Rough figures, taken from calculations and perturbed at random.

In the case of diffusion of the Y_Al-V_Al complex in wurtzite AlN (No. 186, charge state -3), the 3D migration energy E_m (upper bound) from approximate DFT-r2SCAN is 2.72 eV.
Note on Sn migration by the vacancy mechanism in GaN (P63mc, wurtzite, on Ga's site, paired with a vacancy of Ga, charge -2): 3D migration energy E_m (upper bound) with approximate DFT-r2SCAN is about 2.42 eV.
The approximate DFT-r2SCAN prediction for the 3D migration energy E_m (upper bound) of indium diffusing interstitially in ordered ferroelectric HfZrO4 (No. 7, charge state +1) is about 1.92 eV.
The predicted 3D migration energy E_m (upper bound) for diffusion of the Li_Zn-V_Zn complex in wurtzite ZnO (No. 186, charge state -3) (remark: The guest and the vacancy have formal charges of one sign, so they may repel, and be kept together only by the definition), using approximate DFT-r2SCAN, is about 1.05 eV.
Going by approximate DFT-r2SCAN, the 3D migration energy E_m (upper bound) for Co migration by the interstitial mechanism in GaN (P63mc, wurtzite, charge +2, unpaired electrons: 3) should be 1.71 eV.
This section concerns antimony diffusing interstitially in θ-Al2O3 (No. 12, charge state +5), whose 3D migration energy E_m (upper bound) in approximate DFT-r2SCAN is 3.1 eV.
The 3D migration energy E_m (upper bound) that approximate DFT-r2SCAN assigns to indium diffusing interstitially in corundum Al2O3 (No. 167, charge state +1) is 2.3 eV.
For diffusion of the Pt_Ti-V_Ti complex in hcp Ti (No. 194), the approximate DFT-r2SCAN 3D migration energy E_m (upper bound) is about 1.15 eV.
